# ML estimates for possibly hypothetical materials (not simulated directly)

Sr7Y4Bi2O10 (P3221) by ML-r²SCAN → maximum thickness-shear electromechanical coupling coefficient k² 0.8 %
Ba<sub>3</sub>Ca<sub>4</sub>O<sub>7</sub> (No. 71) by ML-r²SCAN → minimum lattice contribution to the thermal conductivity 1.01 W/m-K
Ca<sub>2</sub>Bi<sub>3</sub>Pt<sub>2</sub>Ge (No. 8) by ML-r²SCAN → spectral position of the reflectivity minimum 540 nm
R-3m Ca2Pt3O8(0001) on Pnma SrZnO2(001) by ML-r²SCAN+rVV10 with HSE06 band edges → band offset CBM(Ca<sub>2</sub>Pt<sub>3</sub>O<sub>8</sub>) − CBM(SrZnO<sub>2</sub>) -0.46 eV